Estimates for ideal, clean interfaces

Al$_3$Sc(111)–Si-ended Mo$_5$Si$_3$(110) interface / estimated r2SCAN+rVV10 (remark: this method has passed no lab check, and failed one on pairs that react) / work of separation W$_{sep}$ 2.42 J m⁻²
LaZn$_5$(10$\bar{1}$0) grown on Ti$_2$AlN(0001) / estimated r2SCAN+rVV10 / work of separation W$_{sep}$ 3.65 J m⁻²
AgCuS(100) grown on AlP(111)A / estimated r2SCAN+rVV10 / work of separation W$_{sep}$ 1.17 J m⁻²
P63/mmc ZrNi3(10-10) on I-42d SiO2(101) / estimated r2SCAN+rVV10 (remark: this method failed a lab check: work of separation) / work of separation W$_{sep}$ 2.58 J m⁻²
SrRuO$_3$(010) grown on AlP(110) / estimated r2SCAN+rVV10 (remark: this method failed a lab check: work of separation) / work of separation W$_{sep}$ 1.72 J m⁻²
Fm-3m Co2MnSn(100) on Fm-3m Cu(110) / estimated r2SCAN+rVV10 / work of separation W$_{sep}$ 3.63 J m⁻²
AgLaOS(001) grown on BaCu$_2$S$_2$(100) / estimated r2SCAN+rVV10 / work of separation W$_{sep}$ 1.63 J m⁻²
I4/mcm Hf2Ge(211) on Cmcm ScSi(010) / estimated r2SCAN+rVV10 / work of separation W$_{sep}$ 2.8 J m⁻²
ThTe(100) grown on Ru$_5$Si$_3$(100) / estimated r2SCAN+rVV10 / work of separation W$_{sep}$ 5.14 J m⁻²
Co$_2$MnSi(111) grown on Si(111) / estimated r2SCAN+rVV10 (remark: this method failed a lab check: work of separation) / work of separation W$_{sep}$ 4.8 J m⁻²
t-ZrO$_2$(100) grown on KF(100) / estimated r2SCAN+rVV10 / work of separation W$_{sep}$ 0.72 J m⁻²
Re(0001) grown on LaSb$_5$O$_{12}$(10$\bar{1}$4) / estimated r2SCAN+rVV10 (remark: this method failed a lab check: work of separation) / work of separation W$_{sep}$ 2.46 J m⁻²
LaRh$_2$(111) grown on body-centered cubic W(111) / estimated r2SCAN+rVV10 / work of separation W$_{sep}$ 3.91 J m⁻²
Cd(0001) on NaTaO3(120) (orthorhombic perovskite structure) / estimated r2SCAN+rVV10 (remark: this method failed a lab check: a work of adhesion's change between two substrates) / work of separation W$_{sep}$ 0.37 J m⁻²
LiZnN(110) grown on SrBiO$_3$(010) / estimated r2SCAN+rVV10 / work of separation W$_{sep}$ 1.65 J m⁻²
YPd$_3$(100) grown on Ba$_2$SnO$_4$(001) / estimated r2SCAN+rVV10 (remark: this method failed a lab check: work of separation) / work of separation W$_{sep}$ 1.92 J m⁻²